Estimates, from a fitted model

Columns: ML-estimated hardness [GPa]; ML-estimated melting point [K]; ML-estimated thermal conductivity λ [W/(m K)]; ML-estimated Debye temperature Θ_D [kelvin]
H21Ge2C24 is 1.96 439 3.80 268
S0.7Li1.7In0.8Ga0.8 (F-43m) is 2.71 935 11.4 311
LiAl(WO4)2 is 8.2 1370 2.80 441
Zn2Si is 6.0 991 8.5 413
Ni0.34Nb0.66Si2 is 9.5 1760 23.5 608
Hg4InCdAlSe8 is 1.22 1076 0.55 157
Fe2.985Nd0.015Ga5O12 is 11.7 1721 7.0 582
Mn2O is 7.1 1634 9.9 441
Re2Mn is 8.3 2414 23.3 386
InZnAl is 1.71 637 102 243
Ag2SrGeSe0.8S3.2 is 1.81 1172 0.494 209
In4CdSb4S is 2.26 932 2.57 193
Ga4MnBa2Ge4 is 3.49 1047 5.2 268
Zn11Sc2 is 3.19 1139 47.5 388
Tl3Al3AsC3O13 is 3.60 1036 1.28 304
GaPd2Lu is 3.67 1588 22.5 220
Cd3P1.94Sb0.06 is 2.06 1084 2.25 220
Zn2Li is 2.19 827 76 334
Sc3Sb0.3As0.7S2 is 6.1 2171 14.2 411
Nd2K2Sb2O7 is 3.49 1362 1.45 277
Ti0.7Zr0.3C is 26.7 3254 33.8 829
PbBeEr is 3.05 1572 9.8 250
C2NbW is 18.6 2992 36.4 633
NbCrOsRhF is 6.4 1769 7.6 336
Cu0.93Ni0.07 is 3.55 1247 206 354
AgNiCoFeMn is 2.46 1282 22.0 306
Ir0.93Pt0.0294Zn0.0006Cu0.01Te1.98S0.04Bi0.01 is 2.37 1446 3.61 197
CrCeAs2 is 4.70 1774 3.18 289
Co0.86Te0.4Se0.6 is 3.65 1187 9.9 251
NiSb4Ru is 5.1 1190 5.0 288
V4.25Ta0.75Si3 is 13.7 2294 11.0 561
PrTiTaNbHfC5 is 21.4 2871 15.7 516